Predictions of a model fitted to DFT for known or invented materials (not simulated directly).

With ML-r²SCAN+rVV10 with HSE06 band edges, we obtain for the MgO(100) (Fm-3m)/MnTe(10-10) (P6₃/mmc) heterojunction a valence band offset Ev(MgO) − Ev(MnTe) of -0.83 eV.
With ML-r²SCAN, we obtain for the (01-12) Mg₁₂Hg₃GaS₁₆ surface in R3m a surface formation energy of 0.55 J/m².
With ML-HSE06 + SOC, we obtain for the interface of AlAsP (P content 56.25%) with AlGaAs (Al content 93.75%), (001) orientation, at the in-plane lattice constant of GaAs (remark: this method failed a lab check) a conduction band offset Ec(Al₀.₉₃₇₅Ga₀.₀₆₂₅As) − Ec(AlAs₀.₄₃₇₅P₀.₅₆₂₅) of 0.30 eV.
With ML-r²SCAN, we obtain for a dilute Nb solute in Cr in Im-3m a solution energy referenced to the solute's elemental chemical potential of 0.77 eV.
Calculations on amorphous Ge9Ga9Se82 with ML-r²SCAN+D3 (remark: a learned potential made the glass) yield a ΔEf of -0.12 eV/atom.
Calculations on Sn and V on each other's sites in TiV4Sn9O24 in Pnma (charge: 0) with ML-r²SCAN+U yield an E_f (close antisite pair) of 1.12 eV.
Calculations on amorphous Si₀.₅Ta₀.₃₁Al₀.₁₉O₂.₀₆ with an ML model of a learned potential yield a mass density ρm of 3.78 g/cm³.
Calculations on the (010) Pd₂Cu₃Hg₂ surface in Cmcm with ML-r²SCAN yield a r2SCAN-calculated nitrogen adsorption energy ΔE_N of 2.65 eV.
Calculations on the (100) surface of SrUO4 in Pbcm (from the bulk band edges) with ML-r²SCAN yield an E_vac − E_VBM of 6.12 eV.
With ML-r²SCAN+rVV10 with HSE06 band edges, we obtain for NbB(001) (Cmcm)/K₂Se(110) (Fm-3m) (remark: this method failed a lab check) a Schottky barrier to the conduction band of 0.39 eV.
Calculations on interstitial selenium in ordered MgS₀.₅Se₀.₅ in P3m1 (growth conditions giving the lowest defect formation energy) with ML-r²SCAN+rVV10 with HSE06 band edges (remark: further charges may be stable) yield a formation energy ΔEf with the Fermi level at the center of the bandgap of 1.68 eV.
Calculations on MnCuF₅ in P-1 with ML-HSE yield an estimated band gap of 2.91 eV.
With ML-r²SCAN with HSE06 band edges, we obtain for N on Se's site in Ag2BeGeSe4 in I-4 (remark: further charges may be stable) a trap level Et − Ev (0/-) of 0.11 eV.
Calculations on BaTa₄O₆ in Fmm2 with ML-r²SCAN yield an electron-phonon resistivity at 300 K of 39.9 μΩ·cm.
Calculations on MgTiNiIr in P-6 with ML-r²SCAN yield a plasma frequency ωp of 3.61 eV.
With ML-r²SCAN+U+rVV10, we obtain for the (10-1) surface of CaSb(C3H2O4)2·4H2O in C2/c an E_vac − E_VBM of 6.11 eV.